At the ML-r2SCAN+rVV10 level, 1L ZrSe₂/PdTe₂ shows a unrelaxed work of separation of 0.27 J/m².